However they are worded, all statements below give machine-learned estimates of the named method's results, not calculations or measurements. Some random noise has been added.

Based on ML-estimated HSE06, the pairing energy for neutral defects (positive = bound) for Nb$_{\mathrm{i}}$-Se$_{\mathrm{Ge}}$ in diamond-cubic germanium (Fd$\bar{3}$m) is estimated at 1.25 eV.
ML-estimated HSE06 puts the complex binding energy (neutral pair from neutral constituents, positive if bound) for the (Hf_Mo–Ag_Mo) defect complex in molybdenite (MoS2) (P6_3/mmc, No. 194) at about 0.5 eV.
Note on ML MoTe2 containing an added W atom on top of the layer and the Hf-on-Te substitution as nearest neighbours: binding energy (cost of moving the two defects far apart, all species neutral) with ML-estimated HSE06 is 1.76 eV.
With the ML-estimated r2SCAN functional, the work of separation (relaxed separated slabs minus the joined interface, per unit area, with the impurity on its preferred side) for Ti5Si3 (10-10) (Mn5Si3 structure) coated with Ag (111), with 2/3 ML of N at the boundary (remark: not checked against measurements) works out to 1.2 J/m^2.
Going by ML-estimated HSE06, the binding energy (positive if they attract) (between neutral defects) for the Fe$_\text{Ge}$-Bi$_\text{Ge}$ associate in germanium should be 1.4 eV.
In the case of the vacancy-centred BiSV cluster in Ge (germanium), the full dissociation energy (cost of separating the cluster into a vacancy and individual dopants, all neutral) from ML-estimated HSE06 is about 4.0 eV.
Evaluating the segregation energy per dopant atom for the Hf4CuSi4 (relaxed from COD 7213544)/SiGe (110) heterointerface hosting Mg on the Si sublattice (remark: an idealized interface) with ML-estimated r2SCAN gives -2.8 eV.
Result for the Au2Ga/Si (110) heterointerface hosting F at an interstitial site (remark: an idealized interface), ML-estimated r2SCAN level, energy of segregation (dopant at the optimal interface site minus dopant in the semiconductor): about -1.95 eV.
Method: ML-estimated HSE06; property: E_bind (neutral pair from neutral constituents, energy cost of separating the pair); structure: a complex of a Ca dopant on an In site and a Cr interstitial defect (Ca_In–Crᵢ) in CuAu-I ordered InGaAs₂ (an ordered alloy); value: 1.6 eV.
For a system consisting of the zinc-hydrogen pair ($\mathrm{Zn_{i}}$–$\mathrm{H_{i}}$) in zinc-blende GeSi (an ordered alloy), the ML-estimated HSE06 E$_b$ (neutral pair from neutral constituents, energy released on pairing) is about 1.2 eV.
Note that the ML-estimated HSE06 binding energy of the complex for neutral pair from neutral constituents (energy released on pairing) for a pair made of a vacant oxygen site and a substitutional yttrium impurity at the titanium site in anatase (titanium(IV) oxide) is 2.86 eV.
As for a dopant-vacancy complex of composition Zn4V in Si with Ru at an interstitial site attached, the trapping energy (energy released when the neutral cluster binds one more neutral interstitial) with ML-estimated HSE06 comes out at 2.7 eV.
